Estimates for ideal, clean interfaces

According to ML-predicted r²SCAN+rVV10, V(110) on Mo2C(110) (ζ-Fe2N structure) (remark: this method has passed no lab check, and failed one on pairs that react) has an interfacial work of separation of 5.04 J/m^2.

At the ML-predicted r²SCAN+rVV10 level, V(110) on Ta2Si(112) (CuAl2 structure) (remark: this method has passed no lab check, and failed one on pairs that react) shows an interfacial work of separation of 4.7 J/m^2.

At the ML-predicted r²SCAN+rVV10 level, a film of rock-salt PaN(100) on fcc Au(110) shows an interfacial work of separation of 2.57 J/m^2.

At the ML-predicted r²SCAN+rVV10 level, Fm-3m Th(100) on C2/c Nb2O5(001) (remark: this method failed a lab check: work of separation) shows an interfacial work of separation of 2.58 J/m^2.

According to ML-predicted r²SCAN+rVV10, Ti(0001) deposited on TiO2(001) (brookite structure) (remark: this method failed a lab check: a work of adhesion's change between two substrates) has an interfacial work of separation of 3.55 J/m^2.

According to ML-predicted r²SCAN+rVV10, a film of cubic ZrRu(100) on monoclinic Y2Si2O7(010) (remark: this method failed a lab check: work of separation) has an interfacial work of separation of 1.74 J/m^2.

At the ML-predicted r²SCAN+rVV10 level, K(110) deposited on Mg-terminated MgB2(0001) (aluminium diboride structure) (remark: this method has passed no lab check, and failed one on pairs that react) shows an interfacial work of separation of 0.57 J/m^2.

At the ML-predicted r²SCAN+rVV10 level, a film of CrB-type NiB(111) on rhombohedral SbI3(10-11) (remark: this method failed a lab check: work of separation) shows an interfacial work of separation of 0.58 J/m^2.

At the ML-predicted r²SCAN+rVV10 level, a film of cubic Ir(111) on hexagonal CdS(10-10) (remark: this method failed a lab check: work of separation) shows an interfacial work of separation of 1.68 J/m^2.

At the ML-predicted r²SCAN+rVV10 level, a film of cubic YP(100) on tetragonal BaMoO4(001) (remark: this method failed a lab check: work of separation) shows an interfacial work of separation of 1.05 J/m^2.

At the ML-predicted r²SCAN+rVV10 level, Cmcm HfSi2(010) on C2/m GaTe(20-1) (remark: this method failed a lab check: work of separation) shows an interfacial work of separation of 0.87 J/m^2.

At the ML-predicted r²SCAN+rVV10 level, a film of cubic MgAg(110) on cubic SrTiO3(110) (remark: this method failed a lab check: work of separation) shows an interfacial work of separation of 1.22 J/m^2.